For comparison, BaAu₁.₂₅Sc₀.₇₅S₂ has an ML-estimated band gap of 2.11 eV.